{"formula": "Sn", "sg": "I4_1/amd", "case": "dilute Ru solute", "xc": "ML-DFT (r2SCAN)", "heat of solution ΔH_sol from the pure element [eV]": 0.96}
{"formula": "La2OPo2", "sg": "P21/c", "xc": "ML-DD-RSH-CAM with spin-orbit coupling", "estimated VBM–CBM gap [eV]": 1.65}
{"formula": "Ra2Ga2Se5", "sg": "Pbca", "case": "(001) surface", "xc": "ML-r2SCAN+rVV10", "E_surf [J/m2]": 0.49}
{"formula": "amorphous Ti44Si29Ni27 oxide", "xc": "ML-DFT (r2SCAN)", "remark": "a learned potential made the glass", "static relative permittivity": 13.0}
{"formula": "In (101) coating on BaSO4 (100) (baryte structure)", "xc": "ML-r2SCAN+rVV10", "remark": "this method failed a lab check", "interfacial work of separation [J/m2]": 0.32}
{"formula": "In0.5625Al0.1875Ga0.25As0.8125P0.1875/Cd0.125Mg0.875Se0.9375Te0.0625 interface, coherently strained to (110)-oriented InP", "xc": "ML-HSE06 + spin-orbit coupling", "remark": "this method failed a lab check", "VBO (In0.5625Al0.1875Ga0.25As0.8125P0.1875 − Cd0.125Mg0.875Se0.9375Te0.0625) [eV]": 1.29}
{"formula": "NaO (0001)/cubic C (110)", "xc": "ML-r2SCAN+rVV10 with HSE06 band edges", "VBO (NaO − C) [eV]": 0.30}
{"formula": "melt-quenched amorphous S-As-Se (27 at.% As and 12 at.% Se, balance S)", "xc": "ML-r2SCAN+rVV10", "remark": "a learned potential made the glass", "density [g cm⁻³]": 3.01}
{"formula": "C2/m Pt3Si(110) on P4/mmm K2PdCl4(001)", "xc": "ML-r2SCAN+rVV10 with HSE06 band edges", "remark": "this method failed a lab check", "Schottky barrier height for electrons [eV]": 1.50}
{"formula": "PbS (100)/GaP (100)", "xc": "ML-r2SCAN+rVV10 with HSE06 band edges", "VBO (PbS − GaP) [eV]": 0.19}
{"formula": "melt-quenched amorphous La-Nb-H (21 at.% Nb and 12 at.% H, balance La, 2.352 g/cc)", "xc": "ML-r2SCAN+rVV10", "remark": "a learned potential made the glass", "modulus of elasticity in tension [GPa]": 43.1}
{"formula": "CuSe2 on 3C-SiC (110)", "xc": "ML-DFT (r2SCAN)", "interfacial energy [J/m2]": 1.50}
{"formula": "amorphous Zr75Co25 oxide", "xc": "ML-r2SCAN+rVV10", "remark": "a learned potential made the glass", "density [g cm⁻³]": 5.55}
{"formula": "TiNi9Zn2", "sg": "P4/mmm", "xc": "ML-DFT (r2SCAN)", "shear modulus of elasticity [GPa]": 90}
{"formula": "ScGa3 on Ga2AsP (001)", "xc": "ML-DFT (r2SCAN)", "interfacial energy [J/m2]": 0.39}
{"formula": "ZnAl2SnO5", "sg": "P-3", "xc": "ML-r2SCAN+rVV10", "incompressibility [GPa]": 59}